{"formula": "Zn2V2U6MgO24", "sg": "Cm", "xc": "ML-r2SCAN+U", "net magnetic moment [μB per atom]": 0.07}
{"formula": "K6USnSe8", "sg": "P21", "xc": "ML-r2SCAN+rVV10", "net magnetic moment [μB per atom]": 0.00}